Surrogate-model predictions

Calculations on V2AlC(0001) on HoRh(110) with ML-estimated r2SCAN+rVV10 yield a work of separation of 3.75 J/m².
With ML-estimated r2SCAN+rVV10, we obtain for TaN(10-10) (P-6m2) on FeAl6(001) a work of separation of 2.07 J/m².
With ML-estimated r2SCAN+rVV10, we obtain for SrAg5(0001) on ScRh3(111) a work of separation of 2.77 J/m².
With ML-estimated r2SCAN+rVV10, we obtain for Li2S(111) on Ba3Nb2O8(0001) a work of separation of 0.67 J/m².
With ML-estimated r2SCAN+rVV10, we obtain for NdSe(100) on KBr(100) (remark: this method failed a lab check: work of separation) a work of separation of 0.31 J/m².
Calculations on TaNi2(110) on K2O(111) with ML-estimated r2SCAN+rVV10 (remark: this method failed a lab check: work of separation) yield a work of separation of 1.71 J/m².
With ML-estimated r2SCAN+rVV10, we obtain for Cu(111) on ZrW2(100) a work of separation of 3.95 J/m².
Calculations on Hf(0001)/YPO4(100) with ML-estimated r2SCAN+rVV10 (remark: this method failed a lab check: a work of adhesion's change between two substrates) yield a work of separation of 1.48 J/m².
Calculations on IrGe4(10-11) on Ag(110) with ML-estimated r2SCAN+rVV10 yield a work of separation of 1.68 J/m².
Calculations on Cu(110) on ScGe(111) with ML-estimated r2SCAN+rVV10 yield a work of separation of 2.41 J/m².
With ML-estimated r2SCAN+rVV10, we obtain for Cu3Al(001) on hexagonal GaN(10-10) (remark: this method failed a lab check: work of separation) a work of separation of 2.19 J/m².
With ML-estimated r2SCAN+rVV10, we obtain for ThIr5(0001) on TiH2(101) a work of separation of 4.43 J/m².
With ML-estimated r2SCAN+rVV10, we obtain for Ni2Si(101) on MnAs(10-10) a work of separation of 2.4 J/m².
Calculations on SrCl2(111) on KLaS2(10-14) with ML-estimated r2SCAN+rVV10 yield a work of separation of 0.37 J/m².
Calculations on CoSi(111) on MoP(0001) with ML-estimated r2SCAN+rVV10 yield a work of separation of 5.06 J/m².
With ML-estimated r2SCAN+rVV10, we obtain for monoclinic MoO2(010) on ScSi(010) a work of separation of 2.3 J/m².
Calculations on SiC(111)A (F-43m) on MgPSe3(0001) with ML-estimated r2SCAN+rVV10 yield a work of separation of 1.56 J/m².
With ML-estimated r2SCAN+rVV10, we obtain for Mg2Si(110) on BaHCl(001) a work of separation of 0.58 J/m².
With ML-estimated r2SCAN+rVV10, we obtain for NdTe(100) on NdSe(100) a work of separation of 0.84 J/m².
Calculations on PdTe2(0001) on ScAl3(100) with ML-estimated r2SCAN+rVV10 yield a work of separation of 1.54 J/m².
Calculations on Li(110) on InTaO4(010) (wolframite structure) with ML-estimated r2SCAN+rVV10 (remark: this method failed a lab check: a work of adhesion's change between two substrates) yield a work of separation of 2.47 J/m².
With ML-estimated r2SCAN+rVV10, we obtain for Hf3Ge(110) on TaIr3(110) a work of separation of 6.38 J/m².
Calculations on Fm-3m SnF3(100) on F-43m ScNiSb(100) with ML-estimated r2SCAN+rVV10 yield a work of separation of 0.91 J/m².
With ML-estimated r2SCAN+rVV10, we obtain for Im-3m K(110) on I4/mmm Gd2BiO2(101) a work of separation of 0.93 J/m².